Estimates, from a fitted model

# ML-estimated band gap [eV]; ML-estimated Debye temperature [K]
P$_{0.2}$Ge$_{0.8}$OsS is 1.2 390
K3Nb2AsTe11 is 0.8 150
Na$_2$Mg$_{0.15}$Zn$_{2.85}$SnAs$_4$ is 0.8 240
NaClOF$_2$ is 4.2 240
Ge$_{0.9}$Sn$_{0.1}$Sb$_6$Te$_{10}$ is 0.35 170
RbEr$_2$AsS$_{6.79}$Mo$_{0.21}$ is 2.1 230
K$_2$La$_2$Sb$_{1.84}$Y$_{0.16}$S$_9$ is 2.2 220
La4AsClO8 is 4.7 350
RuSF$_2$ is 1.1 290
SnEr2Se4 is 1.2 210
CdB$_2$Se$_4$ is 2.9 260
RhCoP6 is 0.47 580
Cs$_2$LiYCl$_{5.88}$Br$_{0.12}$ is 7.4 200
Ga$_2$Al$_2$Sb$_3$P is 1.4 310
Li2WO2F4 is 4.8 350
LiMgP$_{0.86}$V$_{0.14}$O$_4$ is 4.1 680
Hg$_3$Rb$_2$S$_4$ is 2.6 140
Al0.9Cd0.55Sb0.45Te0.1 is 1.0 220
GdCsTe$_2$ is 2.3 160
ZnBr$_{1.6}$I$_{0.4}$ is 4.8 140
Sb0.7Ho0.3SeI is 1.5 150
La$_{1.7}$Bi$_{0.3}$Te$_3$ is 0.37 210
SnI is 1.2 130
EuAs3.7P0.3HS12 is 1.9 200
Tl$_{1.84}$Cs$_{0.16}$Hg$_3$Se$_4$ is 1.6 110
Ce2FeCrO6 (space group P21/c) is 1.5 460
TiSr$_2$Ge$_2$O$_8$ is 4.3 360
CdTlAsSe$_3$ is 1.7 150
ZrBr$_{3.9}$Cl$_{0.1}$ is 3.5 130
Lu2BeS4 (space group Fd-3m) is 2.9 290
Fe$_2$Nd$_2$CO$_7$ is 2.6 410
Pb$_5$BaS$_6$ is 1.2 200